Task: estimate the ML-DFT-r2SCAN result for Au₂₀CaNaTbY in Pmmm, #47.
Answer: plasma frequency ω_p 5.02 eV

Task: estimate the ML-G0W0 with spin-orbit coupling result for ScNbO₄ (scandium niobate) in Cmmm, #65.
Answer: predicted bandgap 3.89 eV

Task: estimate the ML-DFT-r2SCAN result for amorphous Si51K36B13 oxide (remark: a learned potential made the glass).
Answer: static dielectric constant 5.63

Q: What does ML-r²SCAN with HSE06 band edges give for W replacing Ca in Al₂CaO₇Sc₂ in R3̄c, #167 (remark: further charges may be stable)?
A: The (+/0) level relative to the valence band maximum is 4.40 eV.

Q: What does ML-DFT-r2SCAN give for Ca/Pd site exchange in Al₁₁CaPd in C2/m, #12 (charge: 0)?
A: The swap energy ΔE_swap for two nearby atoms is 2.34 eV.

Q: What does ML-r²SCAN+rVV10 give for the (021) surface of Ni(O2)2 in C2/c?
A: The E_surf is 0.25 J/m^2.

Q: What does ML-r²SCAN+rVV10 give for Ag₄Ba₃Br₁₂Mg in P3̄, #147?
A: The shear modulus is 10.4 GPa.

Task: estimate the ML-DFT-r2SCAN result for Ag₉ScW₂ in P4/mmm, #123.
Answer: shear modulus 38.7 GPa

Q: What does ML-r²SCAN+rVV10 give for In (101) on CuAlO₂ (011̄2) (remark: this method failed a lab check)?
A: The W_sep is 0.68 J/m^2.

Q: What does ML-r²SCAN with HSE06 band edges give for W replacing Nb in Ga₂Mg₂NbO₉Sc in P2₁/m, #11 (remark: further charges may be stable)?
A: The (+/0) level relative to the valence band maximum is 3.77 eV.

Q: What does ML-r²SCAN+rVV10 give for a monoclinic Mg₃P₂O₈ (011)/cubic Tl₂PtCl₆ (100) junction (remark: this method failed a lab check)?
A: The W_sep is 0.32 J/m^2.

Task: estimate the ML-DFT-HSE06 result for the (010) surface of Ca10As2S7 in Cmc21 (from the bulk band edges).
Answer: E_vac − E_VBM 3.77 eV